an ML model of a dielectric-dependent hybrid with spin–orbit coupling gives β-Al1.5Ga0.5O3/β-AlIn0.25Ga0.75O3 on β-AlIn0.25Ga0.75O3(−201) (remark: this method failed a lab check) a valence band offset (β-Al1.5Ga0.5O3 relative to β-AlIn0.25Ga0.75O3) of -0.35 eV.
an ML model of a dielectric-dependent hybrid with spin–orbit coupling gives SrSnO3/Ba0.5Ca0.5ZrO3 on AgTaO3(001) (remark: this method failed a lab check) a conduction band offset (Ba0.5Ca0.5ZrO3 relative to SrSnO3) of 1.28 eV.
ML-r2SCAN meta-GGA predicts that cubic Ca6Mg2O (Fm-3m) has a Drude plasma frequency of 3.54 eV.
ML-r2SCAN+rVV10 predicts that the (11-1) surface of MnO4 (C2/c) (from the bulk band edges) has an ionization potential of 7.25 eV.